Machine-learning estimates, not calculations

ML-r2SCAN+rVV10 gives a Mo3Al2C (110)/KMgH3 (110) stack (remark: this method failed a lab check: work of separation) an ideal work of separation of 1.59 J m⁻².
ML-r2SCAN+rVV10 predicts that C2/m Ni3Sn4(001) on P-6m2 LiPd(10-10) has an ideal work of separation of 2.78 J m⁻².
ML-r2SCAN+rVV10 predicts that a Ta (100)/LuN (100) stack (remark: this method failed a lab check: work of separation) has an ideal work of separation of 4.08 J m⁻².
ML-r2SCAN+rVV10 gives P4/nmm PrOCl(001) on C2/c Li3TaO4(001) an ideal work of separation of 0.64 J m⁻².
ML-r2SCAN+rVV10 gives a TiSe (10-10)/MoB2 (10-14) stack an ideal work of separation of 1.89 J m⁻².
ML-r2SCAN+rVV10 gives I4/m Hf5Te4(110) on P63/mmc Zn(0001) an ideal work of separation of 1.03 J m⁻².
ML-r2SCAN+rVV10 predicts that a Rh (111)/BaZnF4 (110) stack (remark: this method failed a lab check: work of separation) has an ideal work of separation of 0.64 J m⁻².
ML-r2SCAN+rVV10 predicts that a Mo5Ge3 (100)/NbGa3 (101) stack has an ideal work of separation of 2.44 J m⁻².
ML-r2SCAN+rVV10 predicts that a Pd3Sn (100)/SrTiO3 (100) stack (remark: this method failed a lab check: work of separation) has an ideal work of separation of 1.85 J m⁻².
ML-r2SCAN+rVV10 gives an AlTi4N3 (0001)/β-Co (110) stack an ideal work of separation of 5.25 J m⁻².
ML-r2SCAN+rVV10 predicts that the Si-terminated Mo5Si3 (110)/Sr (001) interface (remark: this method has passed no lab check, and failed one on pairs that react) has an ideal work of separation of 1.7 J m⁻².
ML-r2SCAN+rVV10 gives a Pd13Te3 (111)/CoPt (101) stack an ideal work of separation of 2.79 J m⁻².
ML-r2SCAN+rVV10 predicts that a Pt (110)/CoGe2 (110) stack has an ideal work of separation of 4.24 J m⁻².
ML-r2SCAN+rVV10 gives a LaPd3 (100)/Ti5Si4 (001) stack an ideal work of separation of 4.11 J m⁻².
ML-r2SCAN+rVV10 gives a Ta2C (0001)/PrAlO3 (11-20) stack (remark: this method failed a lab check: work of separation) an ideal work of separation of 2.43 J m⁻².
ML-r2SCAN+rVV10 gives a SrH2 (100)/RbLaO2 (10-14) stack an ideal work of separation of 0.67 J m⁻².
ML-r2SCAN+rVV10 predicts that a Ti3AlN (110)/OsP2 (101) stack (remark: this method failed a lab check: work of separation) has an ideal work of separation of 4.76 J m⁻².
ML-r2SCAN+rVV10 predicts that P42/mnm MgSb2O6(001) on P4/nmm PbBrF(001) has an ideal work of separation of 0.44 J m⁻².
ML-r2SCAN+rVV10 predicts that a LaPb3 (100)/BaTe3 (001) stack (remark: this method failed a lab check: work of separation) has an ideal work of separation of 1.24 J m⁻².
ML-r2SCAN+rVV10 gives a hexagonal NbN (10-10)/cubic CdSe (110) stack (remark: this method failed a lab check: work of separation) an ideal work of separation of 0.58 J m⁻².
ML-r2SCAN+rVV10 gives a ScRh3 (100)/Ti (0001) stack an ideal work of separation of 6.26 J m⁻².
ML-r2SCAN+rVV10 gives Fm-3m Al(111) on I41/amd CaCrO4(101) (remark: this method failed a lab check: work of separation) an ideal work of separation of 1.26 J m⁻².
ML-r2SCAN+rVV10 gives an AlGaAs2 (100) [zincblende (110)]/ZnIn2Se4 (100) stack an ideal work of separation of 0.62 J m⁻².
ML-r2SCAN+rVV10 predicts that a V (110)/ZnO2H2 (001) stack (remark: this method failed a lab check: work of separation) has an ideal work of separation of 2.62 J m⁻².
ML-r2SCAN+rVV10 predicts that a NiB (110)/Ru5Si3 (110) stack has an ideal work of separation of 4.3 J m⁻².
ML-r2SCAN+rVV10 predicts that P6/mmm TiB2(10-12) on Fd-3m Si(100) (remark: this method failed a lab check: work of separation) has an ideal work of separation of 3.39 J m⁻².
ML-r2SCAN+rVV10 predicts that a TiSi2 (010) [Cmcm]/Re (0001) stack has an ideal work of separation of 5.05 J m⁻².
ML-r2SCAN+rVV10 predicts that a Pa (101)/Y2C (0001) stack has an ideal work of separation of 2.28 J m⁻².
ML-r2SCAN+rVV10 predicts that Pmmn RuB2(100) on Cmcm Nb2B3(111) has an ideal work of separation of 3.66 J m⁻².
ML-r2SCAN+rVV10 gives a CuAu3 (110)/Ba2MgWO6 (100) stack (remark: this method failed a lab check: work of separation) an ideal work of separation of 1.23 J m⁻².
ML-r2SCAN+rVV10 gives a Zr (10-10)/K2PtS2 (001) stack (remark: this method failed a lab check: work of separation) an ideal work of separation of 0.85 J m⁻².
ML-r2SCAN+rVV10 predicts that Fm-3m K2Te(111) on R-3c CaCO3(10-11) has an ideal work of separation of 0.54 J m⁻².